Calculated results with some random noise added

1. rhombohedral perovskite lanthanum aluminate, aluminum–oxygen divacancy: approximate HSE06 association energy (n-type limit, E_F = E_c, > 0 is attractive) 0.27 eV
2. HZO [Pc], scandium atom occupying a hafnium lattice site adjacent to a tungsten atom occupying a hafnium lattice site, ordered arrangement of the alloy atoms: approximate HSE06 association energy (Sc_Hf[1−] + W_Hf[1+] ⇌ (Sc_Hf–W_Hf)[0], > 0 is attractive) 0.3 eV
3. m-hafnium oxide, magnesium atom occupying a hafnium lattice site adjacent to a nitrogen atom occupying an oxygen lattice site: approximate HSE06 (remark: Mg_Hf–N_O(+3) has rearranged away from the named sites) transition level ε(2+/3+) measured from the VBM 1.57 eV
4. wurtzite aluminum nitride, magnesium atom occupying an aluminum lattice site adjacent to a sulfur atom occupying a nitrogen lattice site: approximate HSE06 association energy (p-type limit, E_F = E_v, > 0 is attractive) 0.62 eV
5. alpha-quartz silica, carbon atom occupying a silicon lattice site adjacent to a native oxygen interstitial: approximate HSE06 (remark: the host may rearrange around C_Si–O_i(+2)) transition level ε(1+/2+) measured from the VBM 0.73 eV
6. 4H-SiC [P63mc], B on C's site next to P on Si's site: approximate HSE06 association energy (neutral pair from neutral constituents, > 0 is attractive) 3.67 eV
7. monoclinic zirconia [P21/c], nitrogen atom occupying an oxygen lattice site adjacent to a titanium atom occupying a zirconium lattice site: approximate HSE06 (remark: N_O–Ti_Zr(+5) may not be converged) association energy (N_O[5+] + Ti_Zr[0] ⇌ (N_O–Ti_Zr)[5+], > 0 is attractive) 0.7 eV
8. bixbyite In2O3 [Ia-3], S on O's site: approximate HSE06 (remark: the host may rearrange around S_O(+6); S_O(+6) may not be converged; the host may rearrange around S_O(+4); S_O(+4) may not be converged) transition level ε(4+/6+) measured down from the CBM 2.18 eV
9. alpha-alumina [R-3c], carbon atom occupying an aluminum lattice site adjacent to a carbon atom occupying an aluminum lattice site: approximate HSE06 association energy (C_Al[2+] + C_Al[2+] ⇌ (C_Al–C_Al)[4+], > 0 is attractive) 0.8 eV
10. wurtzite GaN [P63mc], Al on Ga's site next to C on Ga's site: approximate HSE06 association energy (neutral pair from neutral constituents, > 0 is attractive) -0.26 eV
11. β-silicon nitride, migration of the gold interstitial, charge state -1: approximate HSE06 [0 0 1] migration barrier 0.37 eV
12. sinoite (disilicon dinitride oxide), phosphorus atom occupying a silicon lattice site adjacent to hydrogen in an interstitial position: approximate HSE06 association energy (P_Si[1+] + H_i[1−] ⇌ (P_Si–H_i)[0], > 0 is attractive) 1.3 eV
13. β-Ga2O3 [C2/m], Be on Ga's site next to Fe on Ga's site: approximate HSE06 association energy (neutral pair from neutral constituents, > 0 is attractive) 0.21 eV
14. fluorite calcium fluoride, sodium atom occupying a calcium lattice site adjacent to a sodium atom occupying a calcium lattice site: approximate HSE06 association energy (Na_Ca[0] + Na_Ca[1+] ⇌ (Na_Ca–Na_Ca)[1+], > 0 is attractive) 0.76 eV
15. cubic Sc2O3 [Ia-3], vacancy of O next to a vacancy of Sc: approximate HSE06 transition level ε(3−/2−) measured from the VBM 5.37 eV
16. La2O3 [P-3m1], K migration by the interstitial mechanism, hexagonal, charge +1: approximate r²SCAN E_mig within the (0 0 1) plane 0.67 eV
17. cubic yttrium oxide, calcium atom occupying an yttrium lattice site adjacent to a nitrogen atom occupying an oxygen lattice site: approximate HSE06 transition level ε(1−/1+) measured from the VBM 2.52 eV
18. rutile germanium dioxide, migration of the tantalum interstitial, charge state +3: approximate r²SCAN [0 0 1] migration barrier 2.86 eV
19. hafnium silicate [I41/amd], silicon vacancy: approximate HSE06 (remark: v_Si(0) can rearrange into a lower defect; v_Si can rearrange into a lower defect) transition level ε(1−/0) measured from the VBM 2.3 eV
20. rock salt titanium nitride, migration of the Pd_Ti–V_Ti pair: approximate r²SCAN E_mig for 3D diffusion 2.84 eV
21. diamond cubic silicon [Fd-3m], substitutional platinum dopant adjacent to lithium in an interstitial position: approximate HSE06 association energy (p-type limit, E_F = E_v, > 0 is attractive) 0.22 eV
22. rutile tin dioxide [P42/mnm], niobium atom occupying a tin lattice site adjacent to a tin vacancy: approximate HSE06 (remark: Nb_Sn–v_Sn can rearrange into a lower defect; v_Sn can rearrange into a lower defect) association energy (Nb_Sn[1+] + V_Sn[3−] ⇌ (Nb_Sn–V_Sn)[2−], > 0 is attractive) 2.94 eV
23. C [Fd-3m], B on C's site next to a vacancy of C: approximate HSE06 (remark: B_C–v_C(-3) may not be converged) transition level ε(3−/2−) measured from the VBM 5.54 eV
24. zinc blende gallium arsenide, migration of the zinc interstitial, charge state 0: approximate r²SCAN E_mig for 3D diffusion 1.4 eV